crystal  functional  remark  hole barrier from the first layer into the second [eV]
AlAsSb (62.5% Sb)/In0.4375Al0.5625As0.625P0.375 heterostructure, pseudomorphic on InP(001)  ML-HSE06 + SOC  this method failed a lab check  0.52
In0.375Ga0.625As/GaAs0.3125Sb0.6875 on In0.375Ga0.625As(001)  ML-HSE06 + SOC  this method failed a lab check  -0.63
Cd0.25Mg0.75S0.625Se0.375/In0.25Al0.75As0.1875Sb0.8125 heterostructure, pseudomorphic on InP(001)  ML-HSE06 + SOC  this method failed a lab check  -2.29
In0.5625Al0.125Ga0.3125As/In0.4375Ga0.5625P on GaAs(001)  ML-HSE06 + SOC  this method failed a lab check  0.60
AlGaSb (43.75% Al)/InAlP (25% In) heterostructure, pseudomorphic on GaAs(110)  ML-HSE06 + SOC  this method failed a lab check  1.82
In0.1875Al0.1875Ga0.625Sb/In0.1875Al0.25Ga0.5625Sb heterostructure, pseudomorphic on InP(001)  ML-HSE06 + SOC  this method failed a lab check  0.03
Hg0.3125Zn0.6875S0.625Se0.375/InP on InP(001)  ML-HSE06 + SOC  this method failed a lab check  -0.22
AlAsSb (25% Sb)/Ge heterostructure, pseudomorphic on Cd0.375Mg0.625S0.125Se0.6875Te0.1875(001)  ML-HSE06 + SOC  this method failed a lab check  -0.89
AlGaP (56.25% Al)/GaPSb (18.75% Sb) heterostructure, pseudomorphic on GaP(001)  ML-HSE06 + SOC  this method failed a lab check  -0.97
MgSeTe (81.25% Te)/Hg0.4375Zn0.0625Mg0.5Se0.3125Te0.6875 heterostructure, pseudomorphic on GaSb(001)  ML-HSE06 + SOC  this method failed a lab check  -0.48
AlAs0.625P0.375/ZnS0.0625Se0.9375 on InP(001)  ML-HSE06 + SOC  this method failed a lab check  0.33
ZnCdSe (50% Zn)/InP heterostructure, pseudomorphic on InP(001)  ML-HSE06 + SOC  this method failed a lab check  -0.36
GeSn (9.375% Sn)/InAlAs (43.75% In) heterostructure, pseudomorphic on GaAs(001)  ML-HSE06 + SOC  this method failed a lab check  0.94
Si0.46875Ge0.5Sn0.03125/SiGe (65.625% Ge) heterostructure, pseudomorphic on Si0.5Ge0.5(001)  ML-HSE06 + SOC  this method failed a lab check  -0.05
HgCdTe (68.75% Hg)/CdSeTe (75% Te) heterostructure, pseudomorphic on CdSe0.25Te0.75(110)  ML-HSE06 + SOC  this method failed a lab check  0.49
Ge/InAlP (62.5% In) heterostructure, pseudomorphic on InP(001)  ML-HSE06 + SOC  this method failed a lab check  1.14